MgCoMo4O8 [F-43m], temperature: 300; ML-r²SCAN; mean lattice thermal conductivity with one isotope of each element at 300 K by the Boltzmann equation in r2SCAN 30 W/(m K)
Hg3Mo5P10O42 [P1, #1], calculated at 300 K; ML-r²SCAN; isotopically pure lattice thermal conductivity 0.9 W/(m K)
LuAu3Sc4O12 [Im-3], at 300 K; ML-r²SCAN; isotopically pure lattice thermal conductivity 4 W/(m K)
KNaPrTaO5 [Cm, #8], calculated at 300 K; ML-r²SCAN; isotopically pure lattice thermal conductivity 2.4 W/(m K)
BaUS3 [Pnma, #62], calculated at 300 K; ML-r2SCAN+rVV10; isotopically pure lattice thermal conductivity 1.4 W/(m K)
RbSb [P3m1, #156], temperature: 300; ML-r²SCAN; mean lattice thermal conductivity with one isotope of each element at 300 K by the Boltzmann equation in r2SCAN 0.6 W/(m K)
Al4S3 [Pnnm]; ML-r2SCAN+rVV10; mean lattice thermal conductivity with one isotope of each element at 300 K by the Boltzmann equation in r2SCAN 3 W/(m K)
Na3AlTe3 [P21/c, #14]; ML-r2SCAN+rVV10; mean lattice thermal conductivity with one isotope of each element at 300 K by the Boltzmann equation in r2SCAN 0.4 W/(m K)
LaVO2(IO3)4·H2O [P21, #4], calculated at 300 K; ML-r²SCAN; isotopically pure lattice thermal conductivity 1.2 W/(m K)
Na2Sr(SO4)2·2H2O [P-1, #2], calculated at 300 K; ML-r²SCAN; isotopically pure lattice thermal conductivity 1.4 W/(m K)
Cd11Hg7Te17Se [P-1, #2], calculated at 300 K; ML-r2SCAN+rVV10; isotopically pure lattice thermal conductivity 0.5 W/(m K)
ordered Sr0.8Ca0.2Te [R-3m, #166], calculated at 300 K; ML-r2SCAN+rVV10; isotopically pure lattice thermal conductivity 7 W/(m K)
GaSiO3 [P-31m], at 300 K; ML-r²SCAN; isotopically pure lattice thermal conductivity 44 W/(m K)
LiAlSeTe [Cc]; ML-r²SCAN; mean lattice thermal conductivity with one isotope of each element at 300 K by the Boltzmann equation in r2SCAN 7 W/(m K)
Ga2Al2Ir2O9 [Pbam], at 300 K; ML-r²SCAN; isotopically pure lattice thermal conductivity 17 W/(m K)
Ba2RaLi3Y3S9 [P-1], temperature: 300; ML-r²SCAN; mean lattice thermal conductivity with one isotope of each element at 300 K by the Boltzmann equation in r2SCAN 2.1 W/(m K)
BaCuNiF7 [C2], at 300 K; ML-r2SCAN+U; isotopically pure lattice thermal conductivity 1.9 W/(m K)
SrAlBO4 [R3, #146], temperature: 300; ML-r²SCAN; mean lattice thermal conductivity with one isotope of each element at 300 K by the Boltzmann equation in r2SCAN 2.2 W/(m K)
K2Pd3Se4 [Fddd, #70], temperature: 300; ML-r²SCAN; mean lattice thermal conductivity with one isotope of each element at 300 K by the Boltzmann equation in r2SCAN 1.0 W/(m K)
PbGeTeSe [Pmn21, #31], calculated at 300 K; ML-r2SCAN+rVV10; isotopically pure lattice thermal conductivity 1.2 W/(m K)
Ba2CaO3 [P-3m1], at 300 K; ML-r²SCAN; isotopically pure lattice thermal conductivity 2.3 W/(m K)
BaCuCl4 [I4/mcm, #140], calculated at 300 K; ML-r²SCAN; isotopically pure lattice thermal conductivity 1.2 W/(m K)
AgCuMgSiTe3Se [Pc], at 300 K; ML-r2SCAN+rVV10; isotopically pure lattice thermal conductivity 1.4 W/(m K)
SrZnGe2O6 [C2/c, #15]; ML-r²SCAN; mean lattice thermal conductivity with one isotope of each element at 300 K by the Boltzmann equation in r2SCAN 4 W/(m K)
ordered Mg0.5Zn0.5SiAs2 [I-4, #82], temperature: 300; ML-r²SCAN; mean lattice thermal conductivity with one isotope of each element at 300 K by the Boltzmann equation in r2SCAN 18 W/(m K)
Ca2Al2GeO7 [P21, #4], calculated at 300 K; ML-r²SCAN; isotopically pure lattice thermal conductivity 1.9 W/(m K)
ordered Ca2Zn1.5Cd0.5Sb2O [P63/mmc, #194]; ML-r2SCAN+rVV10; mean lattice thermal conductivity with one isotope of each element at 300 K by the Boltzmann equation in r2SCAN 2.0 W/(m K)
Ba4LaH20C14O9 [P21/c], at 300 K; ML-r²SCAN; isotopically pure lattice thermal conductivity 1.2 W/(m K)
ordered In0.875Al0.125P [F-43m, #216], calculated at 300 K; ML-r2SCAN+rVV10; isotopically pure lattice thermal conductivity 37 W/(m K)
Fr3BaCu7Se6 [C2/m, #12], calculated at 300 K; ML-r²SCAN; isotopically pure lattice thermal conductivity 0.6 W/(m K)
Al2Hf2O7 [P21/c]; ML-r²SCAN; mean lattice thermal conductivity with one isotope of each element at 300 K by the Boltzmann equation in r2SCAN 8 W/(m K)
Ca3MoO6 [R3, #146]; ML-r²SCAN; mean lattice thermal conductivity with one isotope of each element at 300 K by the Boltzmann equation in r2SCAN 5 W/(m K)